amorphous Si0.47Sr0.29B0.24O0.58N0.68
functional: ML-r²SCAN+rVV10
remark: a learned potential made the glass
volumetric mass density: 3.24 g cm⁻³

amorphous Ge29Sb26Te28S17 (at.%)
functional: ML-r²SCAN+rVV10
remark: a learned potential made the glass
volumetric mass density: 5.22 g cm⁻³

amorphous Al2O3–ZrO2 (83.5 mol% Al2O3, 16.5 mol% ZrO2)
functional: ML-r²SCAN+rVV10
remark: a learned potential made the glass
volumetric mass density: 3.44 g cm⁻³

amorphous B2O3–Ta2O5 (92 mol% B2O3, 8 mol% Ta2O5)
functional: ML-r²SCAN+rVV10
remark: a learned potential made the glass
volumetric mass density: 2.51 g cm⁻³

amorphous TiO2–Al2O3–Nb2O5 (90.7 mol% TiO2, 8.2 mol% Al2O3, 1.1 mol% Nb2O5)
functional: ML-r²SCAN+rVV10
remark: a learned potential made the glass
volumetric mass density: 3.85 g cm⁻³

Co49Fe18Nb12P21 glass (at.%)
functional: ML-DFT-r2SCAN
remark: a learned potential made the glass
volumetric mass density: 7.89 g cm⁻³

amorphous Cu52Si48 oxide
functional: ML-r²SCAN+rVV10
remark: a learned potential made the glass
volumetric mass density: 3.51 g cm⁻³

Co64B24C12 glass (at.%)
functional: ML-DFT-r2SCAN
remark: a learned potential made the glass
volumetric mass density: 7.85 g cm⁻³